Surrogate-model predictions

Within ML-predicted r2SCAN+rVV10, Zn(0001) (P6_3/mmc) on C(111) (Fd-3m) (remark: this method failed a lab check: work of separation) is found to have a W_sep of 3.11 J/m2.
Within ML-predicted r2SCAN+rVV10, MoGe2(001) (Pnma) on ZnTe(110) (F-43m) (remark: this method failed a lab check: work of separation) is found to have a W_sep of 1.55 J/m2.
Within ML-predicted r2SCAN+rVV10, PrMg2(110) (Fd-3m) on LaYO3(100) (Pnma) (remark: this method failed a lab check: work of separation) is found to have a W_sep of 1.59 J/m2.
Within ML-predicted r2SCAN+rVV10, Na(110) on ZrSiO4(101) (zircon structure) (remark: this method failed a lab check: a work of adhesion's change between two substrates) is found to have a W_sep of 1.04 J/m2.
Within ML-predicted r2SCAN+rVV10, CuBS2(110) (I-42d) on BaS(100) (Fm-3m) is found to have a W_sep of 0.54 J/m2.
OsP2(101) (Pnnm) on CaHBr(001) (P4/nmm) was studied in ML-predicted r2SCAN+rVV10, where its W_sep equals 0.24 J/m2.
Fm-3m Pd(110) on I4/mcm KN3(100) was studied in ML-predicted r2SCAN+rVV10 (remark: this method failed a lab check: work of separation), where its W_sep equals 0.82 J/m2.
Within ML-predicted r2SCAN+rVV10, ScPO4(110) (I4_1/amd) on PtF4(100) (Fdd2) is found to have a W_sep of 0.78 J/m2.